# A fitted model's guesses for materials that may not exist (not simulated directly)

| crystal | space group | system | method | result |
|---|---|---|---|---|
| Ac4GaAsTe2 | P2/m, monoclinic | - | ML-DFT-r2SCAN | visible transmittance T_vis at a film thickness of 10 nm 57.7 % |
| CrOBr | P4/nmm | at 300 K | ML-r²SCAN+U | lattice thermal conductivity 16.3 W/m-K |
| C12H17PS | P1, triclinic | - | ML-DFT-r2SCAN | energy-harvesting figure of merit FOM_max 0.33 GPa |
| ErMgIn | P-62m, hexagonal | - | ML-DFT-r2SCAN | mean imaginary part of the interband dielectric function from 800 to 2500 nm 35.9 |